Compound; Symmetry; Method; Rms Fermi velocity [×10⁵ m/s]
SrPr3Ge4; P-3m1; ML-r2SCAN meta-GGA; 3.72